tetragonal Al₄C₂TeS (I-4); ML-DFT-r2SCAN; highest piezoelectric d constant for shear deformation 2.75 pC/N
InBiTeS2 (Cmc21); ML-r2SCAN+rVV10 and r2SCAN; highest piezoelectric d constant for shear deformation 54 pC/N
tetragonal ZnHgBa₂Se₄ (I-42m); ML-r2SCAN+rVV10 and r2SCAN; highest piezoelectric d constant for shear deformation 16.4 pC/N
triclinic Y₁₅Gd₃La₂O₃₀ (P1); ML-DFT-r2SCAN; highest piezoelectric d constant for shear deformation 0.45 pC/N
monoclinic TiSrSi₂O₇ (C2); ML-DFT-r2SCAN; highest piezoelectric d constant for shear deformation 15.2 pC/N
CaMn2(P2O7)2 (P1); ML-r2SCAN+U and HSE06; highest piezoelectric d constant for shear deformation 26.2 pC/N
rhombohedral LaCaAsSe (R3m); ML-r2SCAN+rVV10 and r2SCAN; highest piezoelectric d constant for shear deformation 3.6 pC/N
tetragonal ZnMgGe₂As₄ (I-4); ML-DFT-r2SCAN; highest piezoelectric d constant for shear deformation 1.90 pC/N
monoclinic Au₂SiSe₃ (Cc); ML-DFT-r2SCAN; highest piezoelectric d constant for shear deformation 16.5 pC/N
orthorhombic In₃CuP₂S₂ (Fmm2); ML-DFT-r2SCAN; highest piezoelectric d constant for shear deformation 3.9 pC/N
tetragonal Ca₂GeGd₂O₇ (P-42₁m); ML-DFT-r2SCAN; highest piezoelectric d constant for shear deformation 18.2 pC/N
Ca3Ga3SbSn2O14 (P321); ML-DFT-r2SCAN; highest piezoelectric d constant for shear deformation 15.8 pC/N
monoclinic CdAg₄C₂S₇ (Cc); ML-DFT-r2SCAN; highest piezoelectric d constant for shear deformation 24.1 pC/N
monoclinic AuTiO₅ (Cm); ML-r2SCAN+U+rVV10 and HSE06; highest piezoelectric d constant for shear deformation 28.2 pC/N
Nb2O5 (Cm); ML-DFT-r2SCAN; highest piezoelectric d constant for shear deformation 23.6 pC/N
Au3TaO4 (P1); ML-r2SCAN+rVV10 and r2SCAN; highest piezoelectric d constant for shear deformation 15.9 pC/N
tetragonal Zn₂OS (P-4m2); ML-DFT-r2SCAN; highest piezoelectric d constant for shear deformation 8.3 pC/N
hexagonal Sc₅La₁₁O₂₄ (P6₄22); ML-DFT-r2SCAN; highest piezoelectric d constant for shear deformation 2.24 pC/N
MgAl4As4Se (R3m); ML-DFT-r2SCAN; highest piezoelectric d constant for shear deformation 1.17 pC/N
Cs2NaZn3As3 (P1); ML-r2SCAN+rVV10 and r2SCAN; highest piezoelectric d constant for shear deformation 9.4 pC/N
cubic Hf₃Sb₄O₁₂ (I-43d); ML-DFT-r2SCAN; highest piezoelectric d constant for shear deformation 5.5 pC/N
CoSb3(PO4)6 (P1); ML-r2SCAN+U and HSE06; highest piezoelectric d constant for shear deformation 2.27 pC/N
orthorhombic ordered ZnSe₀.₅Te₀.₅ (Amm2); ML-DFT-r2SCAN; highest piezoelectric d constant for shear deformation 1.05 pC/N
YSeF (P-6m2); ML-DFT-r2SCAN; highest piezoelectric d constant for shear deformation 17.6 pC/N
Tm2Si2Te2S3 (Cm); ML-DFT-r2SCAN; highest piezoelectric d constant for shear deformation 9.7 pC/N
Cd2GeSnAs4 (I-4); ML-r2SCAN+rVV10 and r2SCAN; highest piezoelectric d constant for shear deformation 3.34 pC/N
rhombohedral Al₄CdAs₄Te (R3m); ML-DFT-r2SCAN; highest piezoelectric d constant for shear deformation 1.41 pC/N
monoclinic ZnAg₂SiSeS₃ (Cm); ML-DFT-r2SCAN; highest piezoelectric d constant for shear deformation 11.1 pC/N
monoclinic Y₂Cd₂SbP₃ (C2); ML-r2SCAN+rVV10 and r2SCAN; highest piezoelectric d constant for shear deformation 7.2 pC/N
trigonal Ga₃Sr₃SbSi₂O₁₄ (P321); ML-DFT-r2SCAN; highest piezoelectric d constant for shear deformation 9.8 pC/N
rhombohedral WCu₃O₆ (R3c); ML-DFT-r2SCAN; highest piezoelectric d constant for shear deformation 11.2 pC/N
PbBi2Sb2O9 (Cmc21); ML-DFT-r2SCAN; highest piezoelectric d constant for shear deformation 31.5 pC/N